Compound; Method; Remark; Electron barrier [eV]
a-P0.8Sc0.2O2.3–4H-SiC interface; ML-r²SCAN with hybrid band edges; "a learned potential made the glass; this method failed a lab check"; 4.2